Properties predicted by machine learning for real and hypothetical materials:

We ran ML-HSE06+SOC on the CdSe0.125Te0.875–CdSe0.5625Te0.4375 heterointerface on a (001) Hg0.375Cd0.625Te substrate and found that its estimated bandgap of CdSe0.125Te0.875 is 1.14 eV.
When CrScS3 [P1] is calculated with ML-r²SCAN+U shifted to the HSE06 gap, the static refractive index n(0) is 2.90.
We ran ML-DFT-r2SCAN on Li7Zr9B18N30 [Pm] and found that its cohesive energy Ec is 6.41 eV atom⁻¹.
When CaMn2Si2 [I4/mmm] is calculated with ML-DFT-r2SCAN, the absorptive part of the interband relative permittivity at 2 eV is 21.5.
We ran ML-DFT-r2SCAN on RbLi3TiO4 [P-1] and found that its estimated volume deformation potential of the minimum direct band gap is -3.60 eV.
When Sc3Ag4Si4 [Immm] is calculated with ML-DFT-r2SCAN, the largest intraband plasma frequency is 3.51 eV.
We ran ML-DFT-r2SCAN on YIr2RhN [Cmcm] and found that its color coordinate L* is 80.2.
We ran ML-DFT-r2SCAN on Hf3BN5 [Pbam] (at 300 K) and found that its lattice heat conductivity is 7.3 W m⁻¹ K⁻¹.
When YNiSi [P4/nmm] is calculated with ML-DFT-r2SCAN, the ε2 at 633 nm is 13.2.
We ran ML-r²SCAN shifted to the HSE06 gap on La2Cd3Po2TeO13 [P21/m] and found that its coefficient of direct absorption for 589 nm light is 0.0 per μm.
We ran ML-DFT-r2SCAN on Sr2Mg6Au3 [P-62m] and found that its real relative permittivity (n² − k²) at 633 nm is -16.3.
We ran ML-r²SCAN+rVV10 on Au12H16Cu3N16S2 [C2/m] and found that its energy offset of the next same-spin conduction band is 0.31 eV.
When BaAg8Si3 [P3m1] is calculated with ML-DFT-r2SCAN, the absorptive part of the interband relative permittivity at 0.5 eV is 63.
When the orthorhombic GeF2(100)/orthorhombic BiVO4(010) heterojunction is calculated with ML-r²SCAN+rVV10 with HSE06 band edges, the conduction band lineup (GeF2 measured from BiVO4) is 2.75 eV.
When Sr2La4Se3N2 [I4/mmm] is calculated with ML-r²SCAN+rVV10, the stiffness coefficient c13 is 33 GPa.
When Zn5Pt2As [I4/mcm] is calculated with ML-DFT-r2SCAN, the hyperbolic spectral bandwidth Δ(ħω) is 0.000 eV.